A fitted model's guesses for known or invented materials (not first-principles results).

We ran ML-r²SCAN with hybrid band edges on amorphous Al2Si2O7 on Si (remark: a learned potential made the glass; this method failed a lab check) and found that its electron injection barrier is 2.25 eV.
We ran ML-r²SCAN+rVV10 on CuAu3(111) [Pm-3m] on platinum disulfide (0001) [P-3m1] (remark: this method failed a lab check) and found that its work of separation (WoS) is 0.90 J m-2.
We ran ML-r²SCAN on a dilute Nb dopant in elemental tin in I4_1/amd and found that its impurity solution energy relative to its pure element is 1.62 eV.
When a-La43Si24As30Se3 (at.%) is calculated with ML-r²SCAN+rVV10 (remark: a learned potential made the glass), the formation energy is -1.07 eV per atom.
We ran ML-r²SCAN+rVV10 on paired As-on-Se and Se-on-As antisites in diarsenic triselenide in Pnma (charge: 0) and found that its antisite pair formation energy (nearby sites) is 1.34 eV.
When La8Sc8SbAsSe20Cl2 in P1 is calculated with ML-G0W0 with spin-orbit coupling, the predicted Eg is 1.93 eV.
When ZrSc4NbSbTe4 in P4/nmm is calculated with ML-r²SCAN, the K0 is 70 GPa.
We ran ML-r²SCAN on Ti6Sn15Ge4Te20O30 in P2_1 and found that its predicted Eg is 0.51 eV.